Estimates for ideal, clean interfaces

According to ML-predicted r2SCAN+rVV10, orthorhombic AuSn$_4$(010) deposited on hexagonal Co(10-10) has a work of separation of 2.64 J m⁻².

According to ML-predicted r2SCAN+rVV10, tetragonal TiAl(001) deposited on cubic Pt(100) has a work of separation of 7.51 J m⁻².

According to ML-predicted r2SCAN+rVV10, orthorhombic ScAlN$_2$(110) [wurtzite (10-10)] deposited on cubic KMgH$_3$(110) has a work of separation of 1.34 J m⁻².

According to ML-predicted r2SCAN+rVV10, Cmcm ScSi(001) on Fm-3m Cu(100) has a work of separation of 2.75 J m⁻².